1. Ag₄MgTe₅Zr (Pnma): ML-r2SCAN+rVV10 11 component of the elastic stiffness tensor in Voigt notation 61 GPa